Neural-network predictions for materials that may not exist

| compound | space group | functional | effective hole mass [m_0] |
|---|---|---|---|
| LiNbOsGe | F4̄3m | ML-DFT (r2SCAN) | 0.5 |
| C28H24Co2Ta6O12 | P-1 | ML-r2SCAN+rVV10 | 17 |